Rough figures, taken from calculations and perturbed at random.

In the case of the Zr_Hf–La_Hf pair in m-HfO2 (remark: the host may rearrange around La_Hf(+2)), the binding energy Eb (La_Hf[2+] + Zr_Hf[0] → (La_Hf-Zr_Hf)[2+], energy released on pairing) from approximate HSE is about -0.11 eV.
In the case of Na as an interstitial at the interface of Ge on Si(110) (1.59×10¹⁴ per cm²), the E_rel of an interstitial in bulk Si vs. the main interface site from approximate HSE is 0.34 eV.
The approximate r2SCAN (Ansatz, on a learned potential's structure, mesh ang: 32) grain boundary segregation energy per defect for the molybdenum Σ11(332) boundary hosting sulfur in interstitial void no. 2 is -2.45 eV.
With approximate r2SCAN+rVV10, the ideal work of separation for Hf (0001) on top of SiC (11−20) (4H type) (remark: this method failed its lab check) is about 4.40 J m⁻².
For Ni_i diffusion in rhombohedral FOY (R-3m, rhombohedral, q = 0), the migration barrier in the (0 0 1) plane at the approximate HSE level of theory is 0.74 eV.
Approximate r²SCAN unrelaxed Wad for Ti/SiO2 (remark: a learned potential made the glass): 3.8 J m⁻².
Applied to diffusion of Sc-site Ge via Sc vacancies in bixbyite O3Sc2 (Ia-3, cubic, q = -2), approximate HSE gives the migration energy (Em) for three-dimensional transport as about 2.3 eV.
